Source of all values: a machine-learned model estimating the named method's output, not calculations or measurements. Some random noise has been added.

ML-estimated r2SCAN segregation energy (energy change on moving the dopant from inside the semiconductor to its most stable interface site) for the Zn interstitial at the junction of YRh2 and SiGe(001) (remark: an idealized interface): -1.85 eV.
ML-estimated r2SCAN puts the bulk-to-interface segregation energy for an interface between Pt2Si (ThH2 type) and Si(110) containing B on a host lattice site (remark: an idealized interface) at 0.1 eV.
Within ML-estimated r2SCAN, the dopant segregation energy for interstitial Mo at the interface of Si(111) with an overlayer of Er (hcp) (remark: an idealized interface) comes to -1.2 eV.
Result for Pt on Si(001) with the S_i defect at the interface (remark: an idealized interface), ML-estimated r2SCAN level, segregation energy (minimum dopant energy over interface sites minus its energy within the semiconductor): -2.7 eV.
If you need the bulk-to-interface transfer energy (dopant energy at the best interface site minus that in the semiconductor) for the F interstitial at the Ge(001) face beneath a layer of Mo3Ge (remark: an idealized interface), ML-estimated r2SCAN gives -1.1 eV.
